Learned estimates of DFT results (not calculations):

ML-r2SCAN+rVV10 run on Fe₂NaAs₂ (I4/mmm, no. 139) finished: shear modulus of elasticity = 23.4 GPa